Machine-learning estimates, not calculations

Calculations on the nearest-neighbour configuration of the O interstitial and substitutional B on the Hf site in polar orthorhombic HfO2 with ML-estimated HSE06 yield an energy lowering upon pairing, B_Hf(-1) + O_i(-2) → B_Hf–O_i(-3) of 0.6 eV.
With ML-predicted HSE06, we obtain for the N_O-O_i complex in monoclinic ZrO2 (remark: shallow levels aren't counted) a transition level above valence band (+2/+1) of 2.12 eV.
With surrogate HSE06, we obtain for substitutional In on the C site and an extra C atom between lattice sites side by side in 4H-SiC (remark: shallow levels aren't counted) a +3/+2 transition level relative to the CBM (downward) of 2.6 eV.
With ML-predicted HSE06, we obtain for an extra Cu atom between lattice sites immediately neighbouring Zn substituting for Ga in wurtzite GaN (remark: shallow levels aren't counted) a +1/0 ionization level above the VBM of 1.21 eV.
Calculations on Mo substituting for Al beside Hf replacing an Al atom in alpha-Al2O3 in R-3c with estimated HSE06 yield a charge-conserving binding energy for Hf_Al(+1) + Mo_Al(+3) → Hf_Al–Mo_Al(+4) of -1.26 eV.
Calculations on the K_i defect paired with Se on the Si sublattice at nearest-neighbour distance in Si-I with ML-HSE06 yield a binding energy at E_F = the conduction band's bottom of 0.56 eV.
With ML-estimated HSE06, we obtain for the N-on-O substitution and Te at a site normally held by O on neighbouring sites in α-quartz SiO2 a binding energy for N_O(0) + Te_O(+1) → N_O–Te_O(+1) of 2.08 eV.
Calculations on the N-on-O substitution paired with Nb on the Mg sublattice at nearest-neighbour distance in rock-salt MgO with ML-estimated HSE06 yield a Fermi-level-dependent binding energy at the valence band's top of -1.5 eV.
Calculations on Ru_int^+4 in zinc-blende CdTe with ML-predicted r2SCAN yield a migration energy of 1.29 eV.
With ML-estimated HSE06, we obtain for interstitial Be atoms [0] in BN (zinc-blende) a migration barrier of 1.31 eV.
Calculations on a complex of B at a site normally held by C and substitutional Ag on the C site at nearest-neighbour separation in C in Fd-3m with ML-predicted HSE06 yield an association energy for Ag_C(+1) + B_C(-1) + h⁺ → Ag_C–B_C(+1) of 3.3 eV.
Calculations on a Li_Zn substitution beside a Fe atom occupying a Zn site in wurtzite ZnO in P63mc with ML-HSE06 yield a binding energy (positive if they attract) (Fe_Zn(+1) + Li_Zn(0) → Fe_Zn–Li_Zn(+1)) of 0.9 eV.
With ML-HSE06, we obtain for the Cl_O-V_Al complex in rhombohedral LaAlO3 a stabilization energy of the pair in Cl_O(+1) + v_Al(+1) → Cl_O–v_Al(+2) of 1.98 eV.
Calculations on Co at an interstitial site immediately neighbouring Br on the O sublattice in wurtzite BeO in P63mc with surrogate HSE06 yield a binding energy associated with Br_O(+1) + Co_i(+2) → Br_O–Co_i(+3) of -1.43 eV.
With estimated HSE06, we obtain for a complex of C replacing a S atom and a Ga_S substitution in 2H-MoS2 in P63/mmc (remark: shallow levels aren't counted) a depth of the +1/0 level below the CBM of 1.19 eV.
Calculations on As replacing a N atom next to a vacant Al site in 2H-AlN with ML-HSE06 (remark: shallow levels aren't counted) yield a transition level above valence band (-2/-3) of 3.86 eV.
Calculations on the B_Si-O_Si pair in zinc-blende SiGe in F-43m (an ordered alloy) with ML-predicted HSE06 yield a binding energy (positive if they attract) (B_Si(-1) + O_Si(+1) → B_Si–O_Si(0)) of 0.4 eV.
Calculations on the first-neighbour pair formed by the N-on-O substitution and interstitial Na in HfZrO4 in Pc (an ordered alloy) with estimated HSE06 yield a binding energy for N_O(+5) + Na_i(+1) → N_O–Na_i(+6) of -0.31 eV.
Calculations on the Re-on-In substitution with B at a site normally held by In as its nearest neighbour in zinc-blende InP with ML-estimated HSE06 (remark: shallow levels aren't counted) yield a ε(+1/0) referenced to the valence band edge of 1.08 eV.
Calculations on Ca on Ga's site next to a vacancy of Ga in β-Ga2O3 in C2/m with ML-predicted HSE06 yield a fixed-charge binding energy (q = -4) of -0.66 eV.